Estimates for ideal, clean interfaces

With surrogate r2SCAN+rVV10, we obtain for I4/mmm Li2CN2(100) on P42/nmc ZrO2(001) a work of separation W_sep of 1 J/m^2.